{"compound": "HfSnAs2H10C4O6", "space_group": "P2_1", "method": "ML-r2SCAN+rVV10 and r2SCAN", "electron polaron binding energy Ep [meV]": 188}
{"compound": "Ca3Te4Zn", "space_group": "P-43m", "method": "ML-r2SCAN+rVV10 and r2SCAN", "electron polaron binding energy Ep [meV]": 26}
{"compound": "Ba16O24PbPt7", "space_group": "P4/ncc", "method": "ML-r2SCAN", "electron polaron binding energy Ep [meV]": 107}
{"compound": "AuO2Sb", "space_group": "P2_1/m", "method": "ML-r2SCAN", "electron polaron binding energy Ep [meV]": 49}
{"compound": "CaSc2O4", "space_group": "Fd-3m", "method": "ML-r2SCAN", "electron polaron binding energy Ep [meV]": 221}
{"compound": "FLuO3Th", "space_group": "R-3m", "method": "ML-r2SCAN", "electron polaron binding energy Ep [meV]": 306}
{"compound": "CsLaSiTe4", "space_group": "P2_12_12_1", "method": "ML-r2SCAN+rVV10 and r2SCAN", "electron polaron binding energy Ep [meV]": 34}
{"compound": "C24H26Cd2N4O10", "space_group": "P-1", "method": "ML-r2SCAN", "electron polaron binding energy Ep [meV]": 215}
{"compound": "KLaS4Sn", "space_group": "P2_1", "method": "ML-r2SCAN+rVV10 and r2SCAN", "electron polaron binding energy Ep [meV]": 77}
{"compound": "O9Pr2Ti3", "space_group": "Pnma", "method": "ML-r2SCAN", "electron polaron binding energy Ep [meV]": 234}
{"compound": "PbSe3", "space_group": "P-421m", "method": "ML-r2SCAN+rVV10 and r2SCAN", "electron polaron binding energy Ep [meV]": 8}
{"compound": "Na6VPO8", "space_group": "Pnma", "method": "ML-r2SCAN", "electron polaron binding energy Ep [meV]": 363}
{"compound": "LiO4PbV", "space_group": "P2_1/m", "method": "ML-r2SCAN", "electron polaron binding energy Ep [meV]": 243}
{"compound": "Ba3Pu4O12", "space_group": "Im-3", "method": "ML-r2SCAN", "electron polaron binding energy Ep [meV]": 187}
{"compound": "AgBr6GdNa2", "space_group": "R-3", "method": "ML-r2SCAN+rVV10 and r2SCAN", "electron polaron binding energy Ep [meV]": 189}
{"compound": "FOY", "space_group": "R-3m", "method": "ML-r2SCAN", "electron polaron binding energy Ep [meV]": 330}